compound, method, remark, work of adhesion Wad (at most 2γ_metal) [J/m^2]
Sn-terminated Ti2SnC(0001) (211 MAX type)–In(101) interface, ML-r²SCAN+rVV10, this method failed a lab check, 1.04
NiAl(110) on WB(112) (α-MoB structure), ML-r²SCAN+rVV10, this method failed a lab check, 3.50
SrO(110) (rock salt type)–Re(0001) interface, ML-r²SCAN+rVV10, this method failed a lab check, 1.47
MoSi2(101) (molybdenum disilicide type)–Pt(111) interface, ML-r²SCAN+rVV10, this method failed a lab check, 4.23
ZnAl2O4(001) (spinel type)–RuAl(110) interface, ML-r²SCAN+rVV10, this method failed a lab check, 1.08
LaScO3(100) (orthorhombic perovskite type)–Sn(100) interface, ML-r²SCAN+rVV10, this method failed a lab check, 0.83
Ca-terminated CaSnO3(010) (orthorhombic perovskite type)–Cu3Au(111) interface, ML-r²SCAN+rVV10, this method failed a lab check, 0.92
Mo(110) on Ru-ended RuSi(111) (caesium chloride structure), ML-r²SCAN+rVV10, this method failed a lab check, 4.44